Machine-learning estimates for real and hypothetical materials:

According to ML-HSE06 with spin–orbit coupling, the junction between AlSb and In0.1875Al0.8125Sb on a (001) Al0.375Ga0.625Sb substrate (remark: this method failed a lab check) has a conduction band offset (In0.1875Al0.8125Sb relative to AlSb) of 0.0 eV.
At the ML-r²SCAN+rVV10 with HSE06 band edges level, Cu3Au (111) bonded to baddeleyite-type ZrO2 (111) shows an n-SBH of 1.5 eV.
At the ML-DD-r²SCANH with spin-orbit coupling level, triclinic ZrTmCsSe4 (P-1, No. 2) (remark: 4f levels left out) shows an estimated energy gap of 2.5 eV.
According to ML-r²SCAN, the interface between TaIr and GaAs (001) has a specific interface energy γ_i of 1.3 J/m2.
At the ML-HSE level, triclinic WNi3Ga4Sr6O22 (P-1, No. 2) shows an estimated energy gap of 1.0 eV.
According to ML-r²SCAN, triclinic ordered Cd0.125Zn1.875SiO5 (P1, No. 1) has an optical dielectric constant calculated with r2SCAN of 2.8.
At the ML-r²SCAN level, a (101) slab of tetragonal Si3IrAu (I4/mmm, No. 139) shows an E_vac − E_F of 4.9 eV.
According to ML-r²SCAN on a learned potential's paths, Na vacancy migration in hexagonal Be2Na2 (P6_3/mmc, No. 194) (ion charge: 1, path: the easiest) has a barrier height for migration of 0.2 eV.
According to ML-r²SCAN, monoclinic CrScK2S4 (P2/m, No. 10) has an ion-clamped dielectric constant of 5.7.
At the ML-r²SCAN level, a-SiTaTiON (25.5 at.% Si, 4.9 at.% Ta, 4.5 at.% Ti, 50.8 at.% O and 14.3 at.% N) (remark: a learned potential made the glass) shows an estimated bandgap with tail states of 2.2 eV.
According to ML-HSE, the (001) surface of La2Si2O7 (Pnma) (from the bulk band edges) has an ionization energy of 7.5 eV.
According to ML-r²SCAN+rVV10, amorphous niobium zirconium oxide (Nb0.84Zr0.16O2.42) (remark: a learned potential made the glass) has a volumetric mass density of 4.4 g/cm3.
At the ML-HSE level, triclinic C18H32Ca8O6HgP4 (P-1, No. 2) shows an estimated energy gap of 3.9 eV.
At the ML-r²SCAN level, monoclinic BiGaF6 (C2/m, No. 12) shows an E_f of -2.7 eV/atom.
According to ML-r²SCAN, orthorhombic AuNb3Ta4 (Pmmm, No. 47) has an estimated energy gap of 0.0 eV.
According to ML-r²SCAN, the neutral Al vacancy in orthorhombic AlW (Cmmm, No. 65) (under aluminum-rich conditions) has a formation energy E_f of 2.1 eV.